SScTi (space group Fm-3m, no. 225) by ML-r2SCAN meta-GGA → transverse elastic wave velocity vt 3.9 km s⁻¹
Sc4W3 (space group R-3m) by ML-r2SCAN meta-GGA → transverse elastic wave velocity vt 2.4 km s⁻¹
Ca₂Li₄O₇ScTa (space group P4/mmm, no. 123) by ML-r2SCAN meta-GGA → transverse elastic wave velocity vt 4.3 km s⁻¹
Ga₂Sn₄Sr₃ (space group C2/m, no. 12) by ML-r2SCAN meta-GGA → transverse elastic wave velocity vt 2.0 km s⁻¹
CNb₆P₂Se₃ (space group C2/m, no. 12) by ML-r2SCAN meta-GGA → transverse elastic wave velocity vt 3.4 km s⁻¹
AsTe₃Y₃ (space group P6₃/m, no. 176) by ML-r²SCAN+rVV10 → transverse elastic wave velocity vt 2.2 km s⁻¹
Sr2FeCo2 (space group Immm) by ML-r2SCAN meta-GGA → transverse elastic wave velocity vt 2.0 km s⁻¹
LuNaNiO₃ (space group C2/m, no. 12) by ML-r2SCAN meta-GGA → transverse elastic wave velocity vt 3.2 km s⁻¹
Mg2CsAlCl8 (space group C2/m) by ML-r2SCAN meta-GGA → transverse elastic wave velocity vt 1.9 km s⁻¹
Ca₃Cu₃GeO₁₈Ta₄ (space group P2₁, no. 4) by ML-r2SCAN meta-GGA → transverse elastic wave velocity vt 3.3 km s⁻¹
RhZr₄ (space group I4/m, no. 87) by ML-r2SCAN meta-GGA → transverse elastic wave velocity vt 2.4 km s⁻¹
La4AuO7 (space group C2/m) by ML-r2SCAN meta-GGA → transverse elastic wave velocity vt 2.6 km s⁻¹
Au4In2Si (space group P21/m) by ML-r2SCAN meta-GGA → transverse elastic wave velocity vt 1.18 km s⁻¹
CeNi₂P₂ (space group I4/mmm, no. 139) by ML-r2SCAN meta-GGA → transverse elastic wave velocity vt 3.3 km s⁻¹
Ca₂LaSbTe₄ (space group P2/m, no. 10) by ML-r²SCAN+rVV10 → transverse elastic wave velocity vt 2.1 km s⁻¹
Ba8Pd3Ir (space group R-3m) by ML-r²SCAN+rVV10 → transverse elastic wave velocity vt 1.14 km s⁻¹
Sc2Pd3GeAl4 (space group P-4m2) by ML-r2SCAN meta-GGA → transverse elastic wave velocity vt 1.9 km s⁻¹
Cs3Tb2Br9 (space group R-3c) by ML-r²SCAN+rVV10 → transverse elastic wave velocity vt 1.3 km s⁻¹
Ag₂Al₃Sc₂ZnZr (space group Amm2, no. 38) by ML-r2SCAN meta-GGA → transverse elastic wave velocity vt 3.0 km s⁻¹
Al₆Hf₁₂In₂NbZr₉ (space group Cmmm, no. 65) by ML-r2SCAN meta-GGA → transverse elastic wave velocity vt 2.4 km s⁻¹
Sr3Yb2Gd4Fe6O21 (space group I4/mmm) by ML-r2SCAN meta-GGA → transverse elastic wave velocity vt 3.4 km s⁻¹
GaInKPd (space group R3m, no. 160) by ML-r2SCAN meta-GGA → transverse elastic wave velocity vt 1.8 km s⁻¹
Ca₃GaP₃ (space group Cmce, no. 64) by ML-r2SCAN meta-GGA → transverse elastic wave velocity vt 3.3 km s⁻¹
B₄Ni₁₃Rh₁₃Sc₆ (space group Ama2, no. 40) by ML-r2SCAN meta-GGA → transverse elastic wave velocity vt 3.1 km s⁻¹
Al₈FeGe₁₀O₃₆Pb₃ (space group C2, no. 5) by ML-r²SCAN+U → transverse elastic wave velocity vt 3.3 km s⁻¹
CuIrRh₂ (space group I4/mmm, no. 139) by ML-r2SCAN meta-GGA → transverse elastic wave velocity vt 3.0 km s⁻¹
Co₉Hf₂Sc₆V (space group P-62m, no. 189) by ML-r2SCAN meta-GGA → transverse elastic wave velocity vt 3.1 km s⁻¹
HfPdBr2Cl2 (space group P21/m) by ML-r²SCAN+rVV10 → transverse elastic wave velocity vt 1.3 km s⁻¹
AgRuSc₂ (space group P4/mmm, no. 123) by ML-r2SCAN meta-GGA → transverse elastic wave velocity vt 2.6 km s⁻¹
AgAlO₃Zn (space group P4/nmm, no. 129) by ML-r2SCAN meta-GGA → transverse elastic wave velocity vt 2.6 km s⁻¹
CeRu₄Sn₆ (space group I-42m, no. 121) by ML-r2SCAN meta-GGA → transverse elastic wave velocity vt 2.7 km s⁻¹
Sr5U3InGa5 (space group Cmm2) by ML-r2SCAN meta-GGA → transverse elastic wave velocity vt 1.9 km s⁻¹